At the ML-r2SCAN meta-GGA level, orthorhombic Sc2Cu3Bi9 (space group Cmcm) shows a maximum on-site magnetic moment of 0.204 Bohr magnetons.

At the ML-r²SCAN+U level, orthorhombic Ti5AlV7O20 (space group Cmmm) shows a maximum on-site magnetic moment of 1.99 Bohr magnetons.

According to ML-DFT (PBEsol), ScTiMo2 (space group Fm-3m) has a maximum on-site magnetic moment of 0.291 Bohr magnetons.

At the ML-r²SCAN+rVV10 level, orthorhombic KPrMnSe3 (space group Cmcm) (remark: 4f moments left out) shows a maximum on-site magnetic moment of 4.2 Bohr magnetons.